A fitted model's guesses for possibly hypothetical materials (not first-principles results)

Within ML-r2SCAN, HfV2Ru (space group Immm) is found to have an interband contribution to ε2 at 1.5 eV of 35.3.
Within ML-r2SCAN, RhMg3Sc4 (space group P4/mmm) is found to have an interband contribution to ε2 at 1.5 eV of 17.4.
Within ML-r2SCAN, PtY3C (space group Imma) is found to have an interband contribution to ε2 at 1.5 eV of 13.1.
Within ML-r2SCAN, CuSc6S5 (space group C2/m) is found to have an interband contribution to ε2 at 1.5 eV of 19.5.